Estimates from a network trained on simulations (not first-principles results):

ML-r2SCAN+U+rVV10 run on Mn5RhO12 (space group C2/m) finished: hole mass = 4.5 m_e
ML-r2SCAN+rVV10 run on hexagonal Rb5AuP2 (space group P6_3/mmc, No. 194) finished: hole mass = 2.28 m_e
ML-r2SCAN+rVV10 run on monoclinic Cs2Sc2USe6 (space group C2/m, No. 12) finished: hole mass = 11.4 m_e
ML-r2SCAN run on K2CdCuF5 (space group P-62m) finished: hole mass = 11.1 m_e
ML-r2SCAN run on Gd6Dy4Y4Si5B6O40 (space group P2) finished: hole mass = 10.2 m_e
ML-r2SCAN run on Mg4Bi6O13 (space group Amm2) finished: hole mass = 1.90 m_e
ML-r2SCAN+U run on trigonal In2CrF6 (space group P-3m1, No. 164) finished: hole mass = 6.7 m_e
ML-r2SCAN+rVV10 run on Cs7KAu8Cl24 (space group P-1) finished: hole mass = 2.46 m_e
ML-r2SCAN run on CaScF5 (space group P21/m) finished: hole mass = 7.2 m_e
ML-r2SCAN+rVV10 run on CH6N8O5 (space group P21/m) finished: hole mass = 10.4 m_e
ML-r2SCAN run on Mg5Sc8Zn4O21 (space group Fmmm) finished: hole mass = 1.75 m_e
ML-r2SCAN run on In2ZrF11 (space group Ibam) finished: hole mass = 9.7 m_e